Rough figures, taken from calculations and perturbed at random

β-Ga2O3 (space group C2/m), F on O's site next to Li on Ga's site / approximate DFT-HSE06 / binding energy Eb for F_O (q = +1) + Li_Ga (q = +1) -> (F_O–Li_Ga) (q = +2) (> 0 is attractive): 0.61 eV